Estimates, from a fitted model

For each compound: ML-estimated volume per atom [Å³/atom]; ML-estimated thermal conductivity k [W/(m K)]; ML-estimated Young's modulus [GPa]; ML-estimated bulk modulus B [GPa]
Li3Nd2Ge5 | 19.34 6.4 95 63
FeIr2ClO4 | 12.89 8.0 132 133
Ba3Co(CN)3 | 20.7 1.68 54 49.8
NaZn2Ta2HO8 | 11.67 1.57 115 104
Pt2CO5 | 11.26 8.2 122 137
SbScAsO2Cl9 | 26.5 0.99 17.3 11.9
Gd7Mo3 | 26.7 5.5 66 53
Ag2PdSe2 | 19.93 0.440 40.2 68
Sm5H6SNO4F | 12.86 1.44 121 89
RuPtF6 | 13.57 2.86 39.5 25.2
PAl2Pt5 | 14.45 11.8 183 222
ScB2Ru3 | 12.30 23.1 287 245
Na2WO3 | 11.80 5.3 141 93
H5O6ICl2 | 13.06 0.81 19.4 14.7
Yb5Zn3 (space group P63/mcm) | 28.3 16.7 39.2 31.9
Li3TcC4S4O2 | 18.11 2.29 27.0 19.4